Machine-learning estimates, not calculations

| compound | space group | system | method | remark | result |
|---|---|---|---|---|---|
| diamond-cubic Ge | - | Cl_Ge substitutional defect with the F_i defect as its nearest neighbour | estimated HSE06 | - | neutral-state association energy 1.7 eV |
| α-quartz SiO2 | P3221 | nearest-neighbour pair of the Zn_Si substitutional defect and Nb occupying one Si site | ML-estimated HSE06 | - | binding energy in the neutral charge state 4.43 eV |
| zinc-blende SiC | - | substitutional Y on the C site adjacent to one N atom in place of a host Si atom | ML-predicted HSE06 | - | pair binding energy (N_Si(+1) + Y_C(+2) → N_Si–Y_C(+3)) 1.34 eV |
| BN | P63/mmc | Cr migration by the interstitial mechanism, hexagonal, charge 0 | ML-estimated r2SCAN | - | kinetic barrier to long-range diffusion 0.28 eV |
| 2H-AlN | - | interstitial H atom in the first coordination shell of Sb on the Al sublattice | surrogate HSE06 | - | binding energy (attraction positive) for Sb_Al(0) + H_i(-1) → Sb_Al–H_i(-1) 0.63 eV |
| monoclinic ZrO2 | P21/c | nearest-neighbour configuration of Cr at an interstitial site and one Na atom in an interstitial position | estimated HSE06 | shallow levels aren't counted | E_C − ε(0/-1) 0.23 eV |
| Al2O3 | R-3c | diffusing Re interstitials in charge state +1, corundum | ML-predicted HSE06 | - | activation energy for migration 3.29 eV |
| GeO2 | P42/mnm | interstitial As diffusion, rutile, charge +5 | estimated HSE06 | - | migration barrier 1.31 eV |
| β-Ga2O3 | - | Mo_Ga substitutional defect with one Ba atom in place of a host Ga atom as its nearest neighbour | ML-HSE06 | shallow levels aren't counted | position of the +3/+2 level above the VBM 0.19 eV |
| SiGe, ordered as zinc blende (the real alloy is random) | - | complex of Sn at a Si site and a Fe interstitial | ML-estimated HSE06 | shallow levels aren't counted | +1/0 thermodynamic level (from VBM) 0.52 eV |
| 2H-WSe2 | - | one Co atom in an interstitial position in the first coordination shell of one Na atom in place of a host W atom | ML-HSE06 | - | defect-pair binding energy for Na_W(-1) + Co_i(+1) → Na_W–Co_i(0) 1.01 eV |
| zinc-blende AlAs | - | one H atom in an interstitial position and F substituting for As on neighbouring sites | estimated HSE06 | - | neutral complex dissociation energy 2.25 eV |
| β-Si3N4 | - | Zn replacing a Si atom beside a C atom occupying a Si site | surrogate HSE06 | - | complex binding energy with E_F at mid-gap 0.49 eV |
| HfO2 | Pca21 | nearest-neighbour pair of S on the O sublattice and a single Cr interstitial | ML-predicted HSE06 | - | binding energy (attraction positive) for S_O(+4) + Cr_i(+3) → S_O–Cr_i(+7) -1.63 eV |
| wurtzite GaN | P63mc | V_Ga vacancy paired with a vacant Ga site | ML-predicted HSE06 | - | binding energy of the neutral pair 1.22 eV |
| rutile TiO2 | P42/mnm | nearest-neighbor pair of zirconium in place of one titanium atom and lanthanum on the titanium site | ML-estimated HSE06 | - | binding energy (Fermi level at mid-gap) -0.11 eV |